# Values estimated by a neural network for real and hypothetical materials (not calculations)

We ran ML-r2SCAN meta-GGA on Fe2GeO4F2 (space group Pnma) and found that its r2SCAN-BTE orientationally averaged lattice thermal conductivity at room temperature in the isotopically pure limit is 10 W m-1 K-1.

When double perovskite Sr2YOsO6 (for T = 300 K) is calculated with ML-r2SCAN meta-GGA, the κL (isotopically pure) is 4 W m-1 K-1.

When Ba3Pb2O7 (space group Cmc21) (temperature: 300) is calculated with ML-r2SCAN meta-GGA, the r2SCAN-BTE orientationally averaged lattice thermal conductivity at room temperature in the isotopically pure limit is 1.6 W m-1 K-1.

When RbLuCdTe3 (space group Cmcm) (at 300 K) is calculated with ML-r2SCAN+rVV10, the κL (isotopically pure) is 1.0 W m-1 K-1.